Rough figures, taken from calculations and perturbed at random

m-ZrO2, Ge_Zr-V_O complex
functional: approximate HSE06
complex binding energy for total charge -1: 1.72 eV

wurtzite GaN, nearest-neighbor pair of a lithium atom at an interstitial site and indium in place of one gallium atom
functional: approximate HSE06
complex binding energy with E_F at the conduction band's bottom: 0.66 eV

bixbyite In2O3, vacant In site immediately neighbouring Sn substituting for In
functional: approximate HSE06
complex binding energy, Sn_In(+1) + v_In(-3) → Sn_In–v_In(-2): 1.08 eV

4H-SiC, nearest-neighbor pair of titanium at a silicon site and an O_C substitution
functional: approximate HSE06
energy gain upon O_C(0) + Ti_Si(0) → O_C–Ti_Si(0): 1.36 eV